Surrogate-model predictions for real and hypothetical materials

Calculations on orthorhombic Al4AgPtSr2 in Amm2 with ML-r2SCAN yield a predicted band gap with spin-orbit coupling of 0.00 eV.